LaIr2GaAu (P4/nmm)
functional: ML-DFT (r2SCAN)
bare plasma frequency ω_pl: 3.52 eV